Calculated results with some random noise added

[approximate HSE06] 4H-SiC, Be_Si-O_C complex: binding energy evaluated at the valence band's top = 1.92 eV
[approximate HSE06] monoclinic ZrO2, La_Zr-F_i complex (remark: the host may rearrange around La_Zr–F_i(0)): distance of the 0/-2 level below the conduction band = 3.29 eV
[approximate HSE06] polar orthorhombic HfO2, Al_Hf-Zr_Hf pair: complex binding energy, Al_Hf(-1) + Zr_Hf(0) → Al_Hf–Zr_Hf(-1) = 0.33 eV
[approximate HSE06] zinc-blende GaAs, V_As vacancy beside C in place of one As atom (remark: v_As can rearrange into a lower defect): binding energy (positive if they attract) (Fermi level at the conduction band's bottom) = 0.06 eV
[approximate HSE06] hexagonal La2O3 in P-3m1, nearest-neighbor pair of an O vacancy and a vacancy on the O site: -1/-2 level relative to the VBM = 5.25 eV
[approximate HSE06] α-quartz SiO2, empty Si lattice site in the first coordination shell of Zr at a site normally held by Si (remark: Zr_Si–v_Si(-4) can rearrange into a lower defect; Zr_Si–v_Si(-4) has rearranged away from the named sites; Zr_Si–v_Si(-4) may not be converged; Zr_Si–v_Si can rearrange into a lower defect; v_Si(-4) may not be converged): pair binding energy for a Fermi level at the conduction band's bottom = 0.91 eV
[approximate HSE06] B4 ZnO, empty O lattice site in the first coordination shell of the Ag_Zn substitutional defect: E_B (neutral) = 2.24 eV
[approximate HSE06] α-Al2O3, F on the O sublattice immediately neighbouring substitutional Hf on the Al site: reaction energy gain for F_O(-1) + Hf_Al(-1) → F_O–Hf_Al(-2) = 3.09 eV
[approximate HSE06] hexagonal GaN, nearest-neighbour pair of the Ge_Ga substitutional defect and a single Li atom replacing Ga: energy gain upon Ge_Ga(+1) + Li_Ga(-1) → Ge_Ga–Li_Ga(0) = 0.53 eV
[approximate HSE06] rutile TiO2, interstitially diffusing Be, q = +2: energy barrier for diffusion (excluding formation) (along [0 0 1]) = 0.34 eV
[approximate HSE06] Hf0.5Zr0.5O2 in hafnia's polar orthorhombic form, with Hf and Zr in alternate (001) planes, substitutional Al on the Hf sublattice next to Sr in place of one Hf atom (remark: the host may rearrange around Al_Hf–Sr_Hf(-1)): ε(-1/-3) above the valence band maximum = 2.15 eV
[approximate HSE06] β-Si3N4 in P63/m, P on Si's site (remark: some electrons of P_Si(-3) may be the host's own): location of ε(-1/-3) above the valence band edge = 5.5 eV
[approximate HSE06] diamond-cubic Ge in Fd-3m, nearest-neighbor pair of an extra, interstitial oxygen atom and a germanium vacancy: binding energy (positive if they attract) (between neutral defects) = 1.37 eV
[approximate HSE06] β-Ga2O3, C on the O sublattice next to Hf at a site normally held by Ga: E(+1/-1) − E_VBM = 2.99 eV
[approximate HSE06] InGaZnO4 in P2/m, Si at a Ga site paired with a vacancy on the O site, an ordered alloy: neutral binding energy = 0.68 eV
[approximate r2SCAN] tetragonal SrTiO3, interstitial Ru atom carrying total charge +1, unpaired electrons: 1 (remark: The search reached its limit of time before it had tried every likely hop, so a lower path is likelier than usual; The lowest form's or the saddle's largest moves, in the smaller cell and then in HSE06, add up to over 0.8 Å, so HSE06's value is less sure): kinetic barrier to long-range diffusion (in all three dimensions) = 2.02 eV
[approximate r2SCAN] Rh in Fm-3m, vacancy-mediated In diffusion, fcc, on Rh's site, paired with a vacancy of Rh: migration barrier (in all three dimensions) = 2.09 eV
[approximate HSE06] cubic diamond (C), extra, interstitial H atom paired with a H atom at an interstitial site (remark: at or just beyond a band edge in HSE06): +2/0 thermodynamic level (from VBM) = -0.24 eV
[approximate HSE06] alpha-quartz GeO2 in P3121, Hf_Ge-V_O pair: binding energy of the pair in charge state 0 = -0.48 eV
[approximate HSE06] C-type Sc2O3, Si_Sc substitutional defect and a single Sc vacancy on neighbouring sites (remark: the host may rearrange around Si_Sc–v_Sc(+3); the host may rearrange around Si_Sc–v_Sc(+2)): transition level for +3/+2 relative to the VBM = 0.59 eV
[approximate HSE06] bulk 2H-WSe2, N_Se substitutional defect next to Ta at a site normally held by W: binding energy (positive if they attract) (between neutral defects) = 0.86 eV
[approximate HSE06] In2O3, Cl interstitial with charge +1, bixbyite: activation energy for migration (in all three dimensions) = 1.94 eV
[approximate HSE06] cubic BN, O on N's site next to interstitial H: binding energy (Fermi level at the valence band's top) = -0.36 eV
[approximate r2SCAN] ZnSe in F-43m, Na_Zn–V_Zn complex in charge state -3, zinc-blende (remark: The guest and the vacancy have formal charges of one sign, so they may repel, and be kept together only by the definition; In r2SCAN a form with the empty site further from the guest, or the host further rearranged, lies up to 0.2 eV below the lowest compact form; The r2SCAN search in 128 sites also met a path whose top is at only about 1.0 eV): diffusion barrier (in all three dimensions) = 0.96 eV